Machine-learning estimates for materials that may not exist (not simulated directly)

ML-r2SCAN with hybrid band edges predicts that amorphous Si2Ta2O9 on AlGaAs2 (remark: a learned potential made the glass; this method failed a lab check) has an electron barrier of 0.75 eV. ML-r2SCAN with hybrid band edges predicts that an a-Hf0.8Cu0.2O1.8/GaN stack (remark: a learned potential made the glass; this method failed a lab check) has an electron barrier of 1.47 eV.